ML-DFT-r2SCAN gives Sc5Sn4RuPtRh6 (Immm, #71) a daylight transmittance of a 10 nm film of 29.0 %.
ML-DFT-r2SCAN gives CaCu2Sn2 (C2/m, #12) a daylight transmittance of a 10 nm film of 24.7 %.
ML-r²SCAN+rVV10 gives La4Ta21InTe37As2 (I-4m2, #119) a daylight transmittance of a 10 nm film of 36.7 %.
ML-DFT-r2SCAN predicts that CuRhTe (P2_1/m, #11) has a daylight transmittance of a 10 nm film of 27.0 %.
ML-DFT-r2SCAN gives Ba3Sr (P4/mmm, #123) a daylight transmittance of a 10 nm film of 55.2 %.
ML-DFT-r2SCAN gives CaAlSn2 (P4/mmm, #123) a daylight transmittance of a 10 nm film of 19.7 %.
ML-DFT-r2SCAN gives BaMg8Ir4 (I4/mmm) a daylight transmittance of a 10 nm film of 35.6 %.
ML-DFT-r2SCAN predicts that Mo3Al4Si2 (C2, #5) has a daylight transmittance of a 10 nm film of 29.1 %.